{"compound": "orthorhombic Sn₄OF₆", "space_group": "P2₁2₁2₁", "method": "ML-DFT (r2SCAN)", "optical anisotropy Δn": 0.029}
{"compound": "cubic WBaRa₂O₆", "space_group": "Fm3̄m", "method": "ML-HSE06, of the electrons alone, at long wavelengths", "optical anisotropy Δn": 0.000}
{"compound": "Mg2CrO3", "space_group": "P-3m1", "method": "ML-hybrid DFT (HSE06)", "optical anisotropy Δn": 0.154}
{"compound": "tetragonal CuNiO₂", "space_group": "P4/mmm", "method": "ML-PBEsol+U", "optical anisotropy Δn": 0.273}
{"compound": "monoclinic CoMgAsO₅", "space_group": "C2/c", "method": "ML-hybrid DFT (HSE06)", "optical anisotropy Δn": 0.211}
{"compound": "orthorhombic zinc diphosphide", "space_group": "Pna2₁", "method": "ML-hybrid DFT (HSE06)", "optical anisotropy Δn": 0.105}
{"compound": "rhombohedral SnVP₃O₁₂", "space_group": "R3c", "method": "ML-hybrid DFT (HSE06)", "optical anisotropy Δn": 0.038}
{"compound": "orthorhombic Zn₂BaO₃", "space_group": "Immm", "method": "ML-r²SCANh, of the electrons alone, at long wavelengths", "optical anisotropy Δn": 0.029}
{"compound": "BaLaNaSe3", "space_group": "Pnma", "method": "ML-DFT (r2SCAN)", "optical anisotropy Δn": 0.051}
{"compound": "cubic Hf₁₅SiO₃₂", "space_group": "Im3̄m", "method": "ML-hybrid DFT (HSE06)", "optical anisotropy Δn": 0.008}
{"compound": "monoclinic UCu₂Sr₂S₅", "space_group": "C2/m", "method": "ML-hybrid DFT (HSE06)", "optical anisotropy Δn": 0.271}
{"compound": "triclinic Ga₂ZnSeTe₃", "space_group": "P1", "method": "ML-hybrid DFT (HSE06)", "optical anisotropy Δn": 0.055}